Estimated by a model fitted to DFT

With ML-predicted hybrid DFT (HSE06), we obtain for Pd on C's site next to a vacancy of C in 4H-SiC in P63mc (remark: shallow levels aren't counted) a (2+/+) double donor level above the valence band of 0.97 eV.

Calculations on the W_Zr–Nb_Zr pair in monoclinic ZrO₂ with ML-estimated hybrid DFT (HSE06) (remark: shallow levels aren't counted) yield a (-/2-) double acceptor level above the valence band of 4.97 eV.

Calculations on C on B's site next to interstitial Li in h-BN in P63/mmc with surrogate hybrid DFT (HSE06) (remark: shallow levels aren't counted) yield an acceptor ionization energy (0/-) of 5.23 eV.

Calculations on vanadium at an interstitial site next to a vacancy in cubic diamond (C) with surrogate hybrid DFT (HSE06) (remark: shallow levels aren't counted) yield a (+/0) donor level above the valence band of 2.01 eV.

Calculations on the La_Hf–Ga_Hf pair in HfZrO₄ in Pc (ordered alloy) with ML-predicted hybrid DFT (HSE06) (remark: shallow levels aren't counted) yield a (0/2-) transition level above the valence band of 1.28 eV.

Calculations on Hf on Sn's site next to Mn on Sn's site in α-SnO in P4/nmm with estimated hybrid DFT (HSE06) (remark: shallow levels aren't counted) yield an acceptor ionization energy (0/-) of 0.59 eV.

With estimated hybrid DFT (HSE06), we obtain for Pt on Ge's site next to interstitial Be in diamond-cubic Ge in Fd-3m (remark: shallow levels aren't counted) an acceptor ionization energy (0/-) of 0.63 eV.

Calculations on the Si_Zn–Mn_Zn pair in InGaZnO₄ in P2/m (ordered alloy) with ML-hybrid DFT (HSE06) (remark: shallow levels aren't counted) yield a (3+/2+) triple donor level above the valence band of 0.59 eV.